A fitted model's guesses for known or invented materials

With ML-DFT (r2SCAN), we obtain for monoclinic NaAuSe4 (sodium gold selenide) in P21/m an average electron effective mass of 0.45 m0.